Formula  Space group  Functional  Remark  Result
KFeAsF6  C2  ML-r2SCAN+U+rVV10  -  estimated band gap 3.44 eV
Ge/Si0.15625Ge0.84375 on Si0.6875Ge0.3125(001)  -  ML-HSE06 + SOC  this method failed a lab check  hole barrier from the first layer into the second 0.17 eV
Ti3In on amorphous ZrO2  -  ML-r2SCAN meta-GGA  a learned potential made the glass  unrelaxed work of separation 3.35 J/m²
Rh(001)/TeO2(100) (paratellurite type) interface  -  ML-r2SCAN+rVV10 with HSE06 band edges  -  electron barrier 2.22 eV